Surrogate-model predictions

Within ML-predicted HSE06, the nearest-neighbour pair of the Se_O substitutional defect and an interstitial C atom in low quartz (SiO2) (remark: shallow levels aren't counted) is found to have a +2/+1 level, VBM-referenced of 2.26 eV.